# Machine-learning estimates for real and hypothetical materials (not simulated directly)

At the ML-r²SCAN+rVV10 level, orthorhombic K6Pd3Br4Cl8 (space group #38) shows a bulk modulus of 17.3 GPa.
According to ML-DFT (r2SCAN), tetragonal intermetallic Ag4Cd3Al (space group #123) has a bulk modulus of 91 GPa.
According to ML-DFT (r2SCAN), HfMg3Al5Co3Rh4 (space group F-43m) has a bulk modulus of 142 GPa.
According to ML-DFT (r2SCAN), monoclinic scandium hafnium phosphide Sc5HfP6 (space group #12) has a bulk modulus of 112 GPa.